Q: What does ML-HSE06 + SOC give for AlAs0.625Sb0.375/GaAs0.9375P0.0625 on GaAs(001) (remark: this method failed a lab check)?
A: The hole barrier from the first layer into the second is 0.2 eV.

Task: estimate the ML-DFT-r2SCAN result for monoclinic YLa₂K₃O₆ (C2/m) (remark: without LO-TO splitting).
Answer: highest zone-center phonon frequency 479 cm-1

Q: What does ML-DFT-r2SCAN give for amorphous Fe83B9Nb8 (remark: a learned potential made the glass; the modulus is about 15% above a fully relaxed glass's)?
A: The Young's modulus is 149 GPa.

Task: estimate the ML-DFT-r2SCAN result for a rhombohedral MoLa₆O₁₂(10-14) slab (R-3) (from the bulk band edges).
Answer: ionization energy 5.3 eV